compound; symmetry; case; functional; remark; result
Ge3Al4O9; No. 160; -; an ML model of a calculation of effective masses (r2SCAN on HSE06's structure, without spin-orbit coupling); -; direction-averaged hole mass 2.7 mₑ
Ho2Se2BrClO6; No. 150; -; ML-DFT (r2SCAN); -; hole eff. mass 2.8 mₑ
ZrGe3Te8Pb3; Fm-3m; -; ML-r2SCAN+rVV10; -; bulk modulus B0 45 GPa
amorphous Sr42Si37Al21 oxynitride with 50% N; -; -; ML-r2SCAN+rVV10; a learned potential made the glass; ρ 3.7 g/cm³
lanthanum orthophosphate (LaPO4); No. 63; T = 300 K; ML-r2SCAN+U; -; κL (isotopically pure) 4 W/(m K)
V2Be3Si; No. 63; -; ML-DFT (r2SCAN); -; shear elastic modulus 168 GPa
amorphous Zn41Sn23Ga19Ti17 oxide; -; -; ML-r2SCAN+rVV10; a learned potential made the glass; ρ 5.6 g/cm³
bilayer Ta3TeBr7; -; -; ML-r2SCAN+rVV10; this method failed a lab check; W_sep 0.25 J m⁻²
PbGeS3; No. 14; -; ML-hybrid DFT (HSE06); -; optical permittivity ε_opt 6.6
Y4AgTe3; No. 65; neutral Ag vacancy defect (Vac(Ag)), Ag-rich regime; ML-r2SCAN+rVV10; -; defect formation energy 0.9 eV
MgTeO4; Cmmm; -; ML-DFT (r2SCAN); without LO-TO splitting; highest Γ-point phonon frequency 792 cm-1
63HfO2-20TiO2-17ZrO2 glass (mol%); -; -; ML-r2SCAN with HSE06's shift; "a learned potential made the glass; this method failed a lab check"; predicted Tauc bandgap Eg 4.4 eV